Estimates for ideal, clean interfaces

At the ML-estimated r2SCAN+rVV10 level, the AuSn (10-10) (P6₃/mmc)/Ac₂O₃ (0001) (P-3m1) interface (remark: this method failed a lab check: work of separation) shows an ideal work of separation of 0.8 J m-2.

At the ML-estimated r2SCAN+rVV10 level, the ZnV₂O₆ (201) (C2/m)/Ba₂TiO₄ (001) (P2₁/c) interface shows an ideal work of separation of 0.8 J m-2.

At the ML-estimated r2SCAN+rVV10 level, the Ti₂AlC (0001) (P6₃/mmc)/Sb₂Te₂Se (0001) (R-3m) interface (remark: this method failed a lab check: work of separation) shows an ideal work of separation of 2.5 J m-2.

At the ML-estimated r2SCAN+rVV10 level, the ZrTe (10-10) (P-6m2)/GaP (100) (F-43m) interface (remark: this method failed a lab check: work of separation) shows an ideal work of separation of 0.7 J m-2.

At the ML-estimated r2SCAN+rVV10 level, the NbTe₂ (20-1) (C2/m)/NaF (100) (Fm-3m) interface (remark: this method failed a lab check: work of separation) shows an ideal work of separation of 0.3 J m-2.

According to ML-estimated r2SCAN+rVV10, the Rb₂S (110) (Fm-3m)/ZnSnF₆ (01-12) (R-3) interface has an ideal work of separation of 0.6 J m-2.

At the ML-estimated r2SCAN+rVV10 level, the YZn (110) (Pm-3m)/GaF₃ (10-14) (R-3c) interface (remark: this method failed a lab check: work of separation) shows an ideal work of separation of 3 J m-2.

According to ML-estimated r2SCAN+rVV10, the TaN (11-20) (P-6m2)/YNi₂ (111) (Fd-3m) interface has an ideal work of separation of 3.7 J m-2.

At the ML-estimated r2SCAN+rVV10 level, Cmc21 K2S3(010) on Pa-3 MgTe2(100) shows an ideal work of separation of 0.5 J m-2.

According to ML-estimated r2SCAN+rVV10, the Cu₁₅Si₄ (110) (I-43d)/ScAuSn (110) (F-43m) interface (remark: this method failed a lab check: work of separation) has an ideal work of separation of 2.9 J m-2.

According to ML-estimated r2SCAN+rVV10, I-4 ZnAl2Se4(100) on Fd-3m Si(100) has an ideal work of separation of 1.4 J m-2.

According to ML-estimated r2SCAN+rVV10, the RbSmSe₂ (0001) (R-3m)/B (10-11) (R-3m) interface has an ideal work of separation of 0.6 J m-2.

According to ML-estimated r2SCAN+rVV10, P-3m1 Ta2C(10-10) on P4/nmm LiOH(001) (remark: this method failed a lab check: work of separation) has an ideal work of separation of 1.3 J m-2.

At the ML-estimated r2SCAN+rVV10 level, the Ta₂C (0001) (anti-CdI2 type)/CoAl (110) interface (remark: this method has passed no lab check, and failed one on pairs that react) shows an ideal work of separation of 5.1 J m-2.

According to ML-estimated r2SCAN+rVV10, the Ta₄AlC₃ (0001) (P6₃/mmc)/Ca₄As₂O (101) (I4/mmm) interface (remark: this method failed a lab check: work of separation) has an ideal work of separation of 1.8 J m-2.

At the ML-estimated r2SCAN+rVV10 level, the ScSi (001) (Cmcm)/BaAgSb (10-12) (P6₃/mmc) interface (remark: this method failed a lab check: work of separation) shows an ideal work of separation of 1.3 J m-2.